Values estimated by a neural network for known or invented materials

Q: What does ML-r2SCAN give for SmRh2Ge2 [P4/nmm]?
A: The unscreened plasma frequency is 4.09 eV.

Task: estimate the ML-r2SCAN result for Cu₉SbAs₂S₁₂ [No. 121].
Answer: unscreened plasma frequency 0.74 eV